Hf3BN2 (Immm) | ML-r2SCAN, quasi-harmonic to first order | mean linear thermal expansion at 300 K by r2SCAN 6.2 10⁻⁶/K
LiBa2Rh (R3m) | ML-r2SCAN | mean linear thermal expansion at 300 K 18.3 ppm/K